Estimates, from a fitted model

compound | ML-estimated ion-clamped dielectric constant
Sr2EuP2: 8.0
Si4CdN6 (P2_1/c): 4.26
EuIn3N4: 8.2
Pb0.59Sn0.41Se: 27.2
InLi3F6: 2.03
ZnRb2SbHS4: 4.15
CsBr0.8Cl0.2: 2.74
ZnSb2: 15.9
VCl5 (Pnma): 4.31
RbCl0.2I0.8: 2.54
W3FeSrRbO12: 4.22
CoTa2S5: 20.3
Al0.93Ga0.07N: 4.21
PrSbOTe2: 17.0
Ti2TaYO8: 4.88
Sr2CuCl2S2: 4.81